# ML estimates for known or invented materials (not simulated directly)

* orthorhombic Ga2BaGe6O14 [Pba2]: ML-PBEsol+U (remark: without LO-TO splitting) highest-frequency Γ mode without LO–TO splitting 922 cm⁻¹
* cubic AlP(110) on a rhombohedral RbHoO2(10-11) substrate: ML-r2SCAN+rVV10 (remark: this method failed a lab check) work per unit area to separate the interface into two free surfaces 0.97 J m-2
* Sr4NiRe2O12 [R-3m]: ML-HSE06 high-frequency dielectric constant 4.55
* tetragonal YZrSi4Tc4 [P4/mmm]: ML-r²SCAN electron-phonon resistivity at 300 K 39.2 uOhm cm
* orthorhombic Dy3O4Cl [Cmcm]: ML-HSE06, on the structure from r2SCAN electronic contribution to the relative permittivity at the HSE06 level 3.42
* CdSe/GaSb heterojunction, coherently strained to (110)-oriented InAs: ML-HSE06 + SOC (remark: this method failed a lab check) conduction-band edge of GaSb above that of CdSe 0.72 eV
* cubic zinc tin antimonide (ZnSnSb2) [F-43m]: ML-r²SCAN bulk modulus K 46.2 GPa
* a-Al16Si12.9Y6.1Mg3O62: an ML model of a learned potential ρ_mass 3.08 g/cm3
* amorphous silicon-arsenic-sulfur (14 at.% Si, 22 at.% As and 64 at.% S): ML-r2SCAN+D3 (remark: a learned potential made the glass) form. energy -0.31 eV atom⁻¹
* Si0.875Ge0.125/Si0.84375Ge0.15625 heterojunction, coherently strained to (110)-oriented Ge: ML-HSE06 + SOC (remark: this method failed a lab check) conduction-band edge of Si0.84375Ge0.15625 above that of Si0.875Ge0.125 0.02 eV
* Pm-3m FeNi3(111) on P63mc BeO(10-10): ML-r2SCAN+rVV10 (remark: this method failed a lab check) work per unit area to separate the interface into two free surfaces 1.16 J m-2
* monoclinic TeS7O4 [C2/m]: ML-HSE06 high-frequency dielectric constant 4.65